Read every value below as a machine-learned estimate of what the stated method would give, not as a calculation or measurement. Some random noise has been added.

Turning to Ni (111) in contact with Al2O3 (11-20) (corundum type) across an interface containing hydrogen at 8.4 atoms per nm² (remark: this method failed a lab check: a work of adhesion's change between two substrates), the ML-estimated r2SCAN+rVV10 work of separation (relaxed separated slabs minus the joined interface, per unit area, with the impurity on its preferred side) amounts to 0.84 J/m2.
For orthorhombic perovskite-type LaInO3 (001) coated with Pt (111), with oxygen impurities at 1.2e15 cm⁻² at the boundary (remark: not checked against measurements), the relaxed separation work (lower of the values for leaving the impurity on the film or on the substrate) expected from ML-estimated r2SCAN meta-GGA is about 0.7 J/m2.
Checked the ML-estimated HSE06 hybrid DFT pair stabilization energy (energy saved by combining two neutral defects into a neutral complex) for the nearest-neighbour configuration of the iron-on-Mo substitution and the V_Mo defect in ML MoS2 and got 1.18 eV.
The ML-estimated HSE06 hybrid DFT prediction for the overall binding energy of the SnZnV cluster in diamond cubic silicon (Fd3̄m) (remark: all defects neutral) is 3.3 eV.
ML-estimated HSE06 hybrid DFT puts the neutral complex binding energy for the B_W substitutional defect next to an adsorbed hafnium atom in ML WSe2 at about 4.76 eV.
What does ML-estimated r2SCAN meta-GGA give for the relaxed work of separation (cost per unit area of detaching the film, with the impurity on the more favourable face) of orthorhombic perovskite-type LaScO3 (100) coated with Sr (001), with 13.1 atoms of titanium per square nanometre at the boundary (remark: not checked against measurements)? 1.4 J/m2.
